We used a machine-learned model to estimate what the named method would give for every value below; these are not calculations or measurements. Some random noise has been added.

We report the estimated r2SCAN+rVV10 relaxed separation energy per unit area for CoAl(110) on rock salt-type TiC(001) with N at an areal density of 1.8 nm^-2 between them (remark: this method has passed no lab check, and failed one on pairs that react) as 2.7 J/m2.
The estimated r2SCAN number for the relaxed interfacial work of separation of the TiN(001)/Al-ended 211 MAX-type Ti2AlC(0001) junction incorporating 1.1e15 S atoms per square centimetre (remark: not checked against measurements) is 0.78 J/m2.
Estimated work of separation (relaxed separated slabs minus the joined interface, per unit area, with the impurity on its preferred side) for NiAl(110) deposited over 8.0 atoms of Al per square nanometre on Ti-ended aluminium diboride-type TiB2(0001) (remark: not checked against measurements) (estimated r2SCAN): 2.51 J/m2.
The estimated r2SCAN result for the work of separation after relaxation of Ni(001) on RuO2(110) (rutile structure) with 11.5 atoms/nm² of Cl trapped beneath the film (remark: not checked against measurements) is 0.5 J/m².
The interfacial work of separation (both surfaces relaxed, impurity retained by the one that binds it more strongly) obtained with estimated r2SCAN for Cu3Au(111) on rock salt-type MgO(001) with 1.1e15 atoms/cm² of Cl between them (remark: not checked against measurements) is 0.46 J/m².
In estimated r2SCAN+rVV10, the relaxed separation energy per unit area associated with Ir(001) bonded to Ga2O3(100) (β-gallia structure) with 1.4e14 atoms/cm² of N in between (remark: this method failed a lab check: a work of adhesion's change between two substrates) is 0.9 J/m².
The entry for a layer of Ru(0001) on a substrate of SrO(110) (rock salt structure) with O at a dose of 1.2e15 cm^-2 sandwiched between them (remark: this method failed a lab check: a work of adhesion's change between two substrates) records the estimated r2SCAN+rVV10 film-substrate work of separation (including relaxation, with the impurity remaining on the surface where it is more stable) as 1.1 J/m².
The value we adopt for the estimated r2SCAN relaxed interfacial work of separation of the NiAl(110)/MgF2(100) (rutile structure) boundary decorated with S at 8.6 atoms per nm² (remark: not checked against measurements) is 0.00 J/m².
Here the film-substrate work of separation (including relaxation, with the impurity remaining on the surface where it is more stable) for a film of Cu(001) on polar orthorhombic hafnia-type HfO2(110) with S at an areal density of 6.8 nm^-2 at the interface (remark: this method failed a lab check: a work of adhesion's change between two substrates) is given by estimated r2SCAN+rVV10 as 0.9 J/m2.
Estimated r2SCAN+rVV10 puts the relaxed work of separation (impurity left on the energetically preferred surface) for the Sb(0001)-on-Si-ended W5Si3(110) (W5Si3 structure) interface carrying 12.7 atoms of Cl per square nanometre (remark: this method has passed no lab check, and failed one on pairs that react) at 1.3 J/m2.
For the Ga(010)/Sr-ended SrVO3(001) (cubic perovskite structure) interface after the addition of 8.2 atoms/nm² of S (remark: this method has passed no lab check, and failed one on pairs that react), the relaxed film-substrate work of separation at the estimated r2SCAN+rVV10 level of theory is 0.91 J/m2.
The relaxed work of separation (cost per unit area of detaching the film, with the impurity on the more favourable face) that estimated r2SCAN+rVV10 assigns to a layer of Ag(111) on a substrate of TaN-ended ε-Fe2N-type Ta2N(11-21) with Mg at 0.60 monolayer coverage sandwiched between them (remark: this method has passed no lab check, and failed one on pairs that react) is 2.3 J/m².
Estimated r2SCAN predicts the relaxed work of separation (cost per unit area of detaching the film, with the impurity on the more favourable face) for the Sn(100)/Ga2O3(100) (β-gallia structure) interface with a sheet density of 1.1e15 Cl atoms per cm² (remark: not checked against measurements) to be 0.02 J/m2.
